Estimated by a model fitted to DFT

Calculations on Co hopping via vacancies in SiC [F-43m] (3C, on Si's site, paired with a vacancy of Si, charge -1) with ML-r2SCAN yield a rate-limiting migration barrier of 4.06 eV.